Machine-learning estimates, not calculations

According to ML-predicted r2SCAN+rVV10, ThP (100) [Fm-3m] covered by ZrB12 (100) [Fm-3m] has a work of separation of 2.4 J/m².
According to ML-predicted r2SCAN+rVV10, Re(0001) on Sc2O3(110) (bixbyite structure) (remark: this method failed a lab check: a work of adhesion's change between two substrates) has a work of separation of 1.5 J/m².
At the ML-predicted r2SCAN+rVV10 level, P21/m TaSe3(10-2) on Pm-3m Ni3Si(110) shows a work of separation of 2.1 J/m².
According to ML-predicted r2SCAN+rVV10, TiGa3 (001) [I4/mmm] covered by Pd7Se4 (100) [P2_12_12] has a work of separation of 2.9 J/m².
At the ML-predicted r2SCAN+rVV10 level, I4/mmm In(101) on I41/a ZrGeO4(001) (remark: this method failed a lab check: work of separation) shows a work of separation of 0.5 J/m².
At the ML-predicted r2SCAN+rVV10 level, ScNi2 (100) [Fd-3m] covered by CuAu3 (111) [Pm-3m] shows a work of separation of 3.4 J/m².
According to ML-predicted r2SCAN+rVV10, Er2O2Se (01-11) [P-3m1] covered by NiB (110) [Cmcm] (remark: this method failed a lab check: work of separation) has a work of separation of 1.3 J/m².
According to ML-predicted r2SCAN+rVV10, I4/mcm Mo5Si3(110) on C2/m Nb6C5(11-1) has a work of separation of 3.5 J/m².
According to ML-predicted r2SCAN+rVV10, Na3AgO2 (001) [Ibam] covered by Sr3Ti2O7 (001) [I4/mmm] has a work of separation of 1 J/m².
According to ML-predicted r2SCAN+rVV10, BaMoO4 (001) [I4_1/a] covered by Ba2ZrS4 (001) [I4/mmm] has a work of separation of 0.5 J/m².
According to ML-predicted r2SCAN+rVV10, Mo3Te4 (10-11) [R-3] covered by YbHg (100) [Pm-3m] has a work of separation of 2.3 J/m².
According to ML-predicted r2SCAN+rVV10, AuBr (001) [P4_2/ncm] covered by Sr2Nb2O7 (010) [Cmc2_1] has a work of separation of 0.2 J/m².
At the ML-predicted r2SCAN+rVV10 level, P63/mcm Nb5N6(0001) on P63/mmc MoSe2(0001) (remark: this method failed a lab check: work of separation) shows a work of separation of 1.5 J/m².
According to ML-predicted r2SCAN+rVV10, VH2 (111) [Fm-3m] covered by NdB6 (111) [Pm-3m] has a work of separation of 2.2 J/m².
At the ML-predicted r2SCAN+rVV10 level, CaCd2P2 (10-11) [P-3m1] covered by YOF (0001) [R-3m] shows a work of separation of 0.4 J/m².
At the ML-predicted r2SCAN+rVV10 level, Co2FeAl (111) [Fm-3m] covered by NiB (010) [Cmcm] shows a work of separation of 4.2 J/m².
According to ML-predicted r2SCAN+rVV10, CaAg (001) [Cmcm] covered by Co2MnGe (111) [Fm-3m] has a work of separation of 2.8 J/m².
According to ML-predicted r2SCAN+rVV10, NbO (100) [Pm-3m] covered by V5Si3 (100) [I4/mcm] has a work of separation of 4.1 J/m².
According to ML-predicted r2SCAN+rVV10, SnTe (100) [Fm-3m] covered by WSi2 (001) [I4/mmm] (remark: this method failed a lab check: work of separation) has a work of separation of 1.6 J/m².
According to ML-predicted r2SCAN+rVV10, GeAsSe (001) [Pnna] covered by BN (100) [F-43m] has a work of separation of 0.5 J/m².
According to ML-predicted r2SCAN+rVV10, Hf3AlN (001) [Cmcm] covered by MoO2 (100) [P2_1/c] has a work of separation of 2.8 J/m².
According to ML-predicted r2SCAN+rVV10, GeF2 (101) [P2_12_12_1] covered by Fe (110) [Im-3m] (remark: this method failed a lab check: work of separation) has a work of separation of 1.5 J/m².
At the ML-predicted r2SCAN+rVV10 level, Fe4N (111) [Pm-3m] covered by V3S (101) [I-42m] shows a work of separation of 4.2 J/m².
At the ML-predicted r2SCAN+rVV10 level, Ta2Se (001) [P4/nmm] covered by ZrRh3 (100) [Pm-3m] shows a work of separation of 1.7 J/m².